{"compound": "K2PtS2(001) [Immm]/NiSi(001) [Pnma] interface", "method": "ML-r2SCAN+rVV10", "remark": "this method failed a lab check", "work of separation [J/m²]": 0.66}
{"compound": "Y2Ge2O7(001) [P4_32_12]/LaAsTe(101) [Pnma] interface", "method": "ML-r2SCAN+rVV10", "remark": "this method failed a lab check", "work of separation [J/m²]": 1.02}
{"compound": "Mo3Te4(01-12) [R-3]/ZnGa2O4(100) [Fd-3m] interface", "method": "ML-r2SCAN+rVV10", "remark": "this method failed a lab check", "work of separation [J/m²]": 0.95}
{"compound": "Pd2B(010) [Pnnm]/ZnAl2O4(100) [Fd-3m] interface, lattice match 2", "method": "ML-r2SCAN+rVV10", "remark": "this method failed a lab check", "work of separation [J/m²]": 1.75}
{"compound": "Hf2Si(211) [I4/mcm]/SrSn(111) [Cmcm] interface", "method": "ML-r2SCAN+rVV10", "remark": "this method failed a lab check", "work of separation [J/m²]": 1.90}
{"compound": "RbHoSe2(10-14) [R-3m]/RbAgO(101) [I4/mmm] interface", "method": "ML-r2SCAN+rVV10", "remark": "this method failed a lab check", "work of separation [J/m²]": 0.54}
{"compound": "ErSb(100) [Fm-3m]/Si(110) [Fd-3m] interface, lattice match 4", "method": "ML-r2SCAN+rVV10", "remark": "this method failed a lab check", "work of separation [J/m²]": 1.23}
{"compound": "I4/mmm Ba2PbO4(001) on R-3m TlSbTe2(10-14)", "method": "ML-r2SCAN+rVV10", "remark": "this method failed a lab check", "work of separation [J/m²]": 0.66}
{"compound": "ErAs(100) [Fm-3m]/NbC(100) [Fm-3m] interface", "method": "ML-r2SCAN+rVV10", "remark": "this method failed a lab check", "work of separation [J/m²]": 1.25}
{"compound": "TaRuSb(110) [F-43m]/PbTiO3(100) [P4mm] interface, lattice match 2", "method": "ML-r2SCAN+rVV10", "remark": "this method failed a lab check", "work of separation [J/m²]": 1.75}
{"compound": "ZrRh3(111) [Pm-3m]/Ag(111) [Fm-3m] interface", "method": "ML-r2SCAN+rVV10", "remark": "this method failed a lab check", "work of separation [J/m²]": 3.05}
{"compound": "Au(110) [Fm-3m]/RbSmSe2(10-11) [R-3m] interface", "method": "ML-r2SCAN+rVV10", "remark": "this method failed a lab check", "work of separation [J/m²]": 0.84}